ML estimates (not first-principles results)

[ML-DFT (r2SCAN)] Fe3Si contact on Si(001), with Be segregation: interfacial energy σ = 2.0 J/m²
[ML-DFT (r2SCAN)] V2Ga5 contact on ZnTe(001): interfacial energy σ = 1.1 J/m²
[ML-DFT (r2SCAN)] Mo5Si3 contact on AlN(0001): interfacial energy σ = 2.7 J/m²
[ML-DFT (r2SCAN)] IrGe contact on GaAs(001): interfacial energy σ = 1.0 J/m²
[ML-DFT (r2SCAN)] Ni3B contact on GaSb(001): interfacial energy σ = 0.9 J/m²
[ML-DFT (r2SCAN)] NbAl3 contact on SiGe(110): interfacial energy σ = 1.3 J/m²
[ML-DFT (r2SCAN)] Ni2B contact on GaN(000-1): interfacial energy σ = 2.1 J/m²
[ML-DFT (r2SCAN)] YIr on BP(110): interfacial energy σ = 0.5 J/m²
[ML-DFT (r2SCAN)] HfPd3 contact on diamond(111): interfacial energy σ = 4.0 J/m²
[ML-DFT (r2SCAN)] VPt contact on 4H-SiC(000-1): interfacial energy σ = 1.3 J/m²
[ML-DFT (r2SCAN)] Ti2Pd contact on O-terminated diamond(110): interfacial energy σ = -4.6 J/m²
[ML-DFT (r2SCAN)] MoN contact on BP(110): interfacial energy σ = -1.8 J/m²
[ML-DFT (r2SCAN)] ZrGe contact on α-Ga2O3(0001): interfacial energy σ = -3.0 J/m²
[ML-DFT (r2SCAN)] LaPt2 contact on O-terminated diamond(001): interfacial energy σ = -3.2 J/m²
[ML-DFT (r2SCAN)] W2B contact on BAs(001): interfacial energy σ = 2.1 J/m²
[ML-DFT (r2SCAN)] ZrTe3 contact on Si(110), with Pd segregation: interfacial energy σ = 0.4 J/m²
[ML-DFT (r2SCAN)] Li contact on BeTe(001): interfacial energy σ = -2.7 J/m²
[ML-DFT (r2SCAN)] Ho contact on InAlAs2(001): interfacial energy σ = -3.0 J/m²
[ML-DFT (r2SCAN)] RhO2 contact on SiGe(110): interfacial energy σ = -5.6 J/m²
[ML-DFT (r2SCAN)] CrSi contact on Si(001), with Er segregation: interfacial energy σ = 1.1 J/m²
[ML-DFT (r2SCAN)] LaSi contact on AlGaN2(0001): interfacial energy σ = 0.6 J/m²
[ML-DFT (r2SCAN)] Zr3Ga2 contact on InAlAs2(110): interfacial energy σ = 0.0 J/m²
[ML-DFT (r2SCAN)] Sn contact on BAs(110): interfacial energy σ = 0.9 J/m²
[ML-DFT (r2SCAN)] TaMoN contact on AlGaN2(000-1): interfacial energy σ = -0.5 J/m²